Rough figures, taken from calculations and perturbed at random

| Formula | Symmetry | Case | Functional | Result |
|---|---|---|---|---|
| wurtzite GaN | - | lithium–lithium complex (Li$_{\mathrm{Ga}}$–Li$_{\mathrm{i}}$) | approximate HSE06 | E$_b$ (energy released on pairing) for n-type limit, E$_F$ = E$_c$ 1.95 eV |
| 3C-SiC | F-43m | Al on Si's site next to B on Si's site | approximate HSE06 | acceptor level (-/0) above E$_v$ 0.86 eV |